Crystal, Space group, Method, Predicted energy gap [eV]
Pt₃Ti₂Te₂, I2₁3, ML-r²SCAN+rVV10, 0.00
Ti₂CrPd₉, P4/mmm, ML-r²SCAN, 0.00
CoRuIr₂, Cm, ML-r²SCAN, 0.00
Sr₂Ti₃O₈, P6₃mc, ML-r²SCAN+U, 3.12
GeSiB2As4O13, P2221, ML-r²SCAN, 4.74
Sc₂HfTaN₅, C2/m, ML-r²SCAN, 0.66
FeAlCrO4, P21/c, ML-r²SCAN, 0.65
La₂BC, P4₂/m, ML-r²SCAN, 0.00